Machine-learning estimates, not calculations

A vacancy of Hf next to interstitial N in monoclinic HfO2 (P21/c) was studied in surrogate HSE, where its association energy (positive means attraction) for Fermi energy at mid-gap equals 3.29 eV.